Estimated by a model fitted to DFT

Formula; Functional; Ideal work of separation (W_sep) [J m⁻²]
SbI3 (10-11) (R-3) on CaO (100) (Fm-3m); ML-estimated r2SCAN+rVV10; 0.31